Properties predicted by machine learning for materials that may not exist.

ordered ZnTe0.5S0.5 (space group Pna2_1, orthorhombic), H interstitial defect by an ML model of the study of a defect (r2SCAN, against HSE06's band edges) (remark: further charges may be stable) → defect's formation energy in mid-gap, under the growth that favours it 2.1 eV
tetragonal HfSiS(001)/cubic AlP(110) interface by ML-r2SCAN+rVV10 (remark: this method failed a lab check) → work of separation 0.3 J/m²
K2Zn5As4 (space group Cmcm, orthorhombic) by ML-r2SCAN meta-GGA → hole mass 0.5 m_e
Ca5Ag3 on SiGe(001) by ML-r2SCAN with HSE06 band edges (remark: this method failed a lab check) → electron barrier 0.3 eV
KAg2SbS3 (space group P-1, triclinic) by ML-HSE06 hybrid DFT → electronic permittivity 5.7
BaSi4O9 (space group Immm), P on Si's site by ML-HSE06 hybrid DFT (remark: further charges may be stable) → transition level above valence band (0/-1) 5.2 eV
Am2BeBi4P2I2O14 (space group P4/mmm, tetragonal) by ML-r2SCAN meta-GGA → electronic permittivity by r2SCAN 5.3
Zn8Cr7Ga21 (space group P-62m) by ML-r2SCAN meta-GGA → estimated band gap 0.0 eV
K3HoSi2O7 (space group P6_3/mcm, hexagonal), (21-30) surface plane, from the bulk band edges by ML-r2SCAN meta-GGA (remark: 4f levels left out) → ionization potential 4.7 eV
Ag2MgSiS4 (space group I-4, tetragonal) by ML-r2SCAN meta-GGA → electronic permittivity 5.3
monolayer Bi2Se3 on VS2 by ML-r2SCAN+rVV10 with HSE06 band edges (remark: this method failed a lab check) → electron barrier 0.1 eV
BiGaO3 (space group P-1, triclinic) by ML-r2SCANh → electronic permittivity 4.4
NiSiP2 (space group I-42d, tetragonal), Ni vacancy (V_Ni) diffusion, ion charge: 2, path: the easiest by ML-r2SCAN on a learned potential's paths → migration barrier 1.3 eV
LaTa2NbN6 (space group P2_1/c, monoclinic) by ML-r2SCAN meta-GGA → bulk modulus 208 GPa
K2TeO4 (space group I4/m, tetragonal), (101) surface plane, from the bulk band edges by ML-r2SCAN+rVV10 → ionization potential 5.7 eV
Li2CdSiOS3 (space group Cm, monoclinic) by ML-r2SCAN meta-GGA → electronic permittivity 4.1